Ru(0001)/BaWO4(101) interface
functional: ML-r2SCAN+rVV10 with HSE06 band edges
barrier height Φ_Bn: 2.2 eV

Gd6PtI10 [P-1]
functional: ML-r2SCAN+rVV10
predicted energy gap: 0.4 eV